Estimated by a model fitted to DFT

We ran ML-HSE06 on the 1NN complex of a single Te atom replacing O with the V_Zr defect in monoclinic ZrO2 in P21/c and found that its defect-pair binding energy for Te_O(0) + v_Zr(0) → Te_O–v_Zr(0) is 5.85 eV.
When the +1 state of interstitially diffusing Ti in SiC in F-43m (3C) is calculated with ML-predicted r2SCAN, the hopping barrier for long-range diffusion is 2.53 eV.
We ran surrogate HSE06 on the 1NN complex of a single Fe interstitial with the B_Ga substitutional defect in monoclinic Ga2O3 and found that its binding energy (positive if they attract) (B_Ga(0) + Fe_i(+2) → B_Ga–Fe_i(+2)) is 0.83 eV.
We ran ML-predicted r2SCAN on Ru_i in charge state +1 in AlAs (zinc-blende) and found that its hopping barrier for long-range diffusion is 1.03 eV.
We ran ML-HSE06 on S in place of one O atom beside substitutional La on the Al sublattice in α-Al2O3 in R-3c and found that its energy gain upon La_Al(0) + S_O(+2) → La_Al–S_O(+2) is 1.39 eV.
We ran ML-predicted r2SCAN on As in interstitial configuration [0] in ZnSe (zinc-blende) and found that its long-range migration barrier is 0.52 eV.
When Mo hopping via vacancies in CdTe in F-43m (zinc-blende, on Cd's site, paired with a vacancy of Cd, charge +2) is calculated with ML-predicted r2SCAN, the rate-limiting migration barrier is 1.7 eV.
We ran ML-predicted HSE06 on As_Y with a neighbouring V_Y, q = -3 in Y2O3 in Ia-3 (bixbyite) and found that its hopping barrier for long-range diffusion is 2.54 eV.
When Mg on Si's site next to N on O's site in ZrSiO4 in I41/amd is calculated with ML-estimated HSE06, the binding energy for Mg_Si(0) + N_O(+3) → Mg_Si–N_O(+3) is 4.65 eV.
We ran ML-HSE06 on a Nb_Zn substitution beside N in place of one O atom in crystalline InGaZnO4, with Ga and Zn ordered in rows and found that its binding energy in the neutral charge state is 1.81 eV.
We ran ML-predicted HSE06 on substitutional hafnium on the gallium sublattice next to a sodium interstitial in cubic GaAs and found that its binding energy (positive if they attract) (Hf_Ga(+1) + Na_i(+1) + 2 e⁻ → Hf_Ga–Na_i(0)) is 0.01 eV.
When platinum replacing a carbon atom beside nickel at a carbon site in diamond is calculated with ML-predicted HSE06, the binding energy (positive if they attract) (Fermi level at the conduction band's bottom) is 1.24 eV.
When the Ni_B-V_B pair with charge -2 in BAs in F-43m (zinc-blende) is calculated with surrogate HSE06, the hopping barrier for long-range diffusion is 3.49 eV.
When As_int in charge state -1 in zinc-blende GaP is calculated with ML-estimated r2SCAN, the migration barrier is 0.85 eV.
We ran ML-estimated HSE06 on Al substituting for Zr paired with substitutional Si on the O sublattice in HfZrO4 in Pc (an ordered alloy) and found that its binding energy (Fermi level at the conduction band's bottom) is 0.27 eV.
When Sr on La's site next to Y on La's site in rhombohedral LaAlO3 in R-3c is calculated with estimated HSE06 (remark: shallow levels aren't counted), the E(0/-1) − E_VBM is 0.3 eV.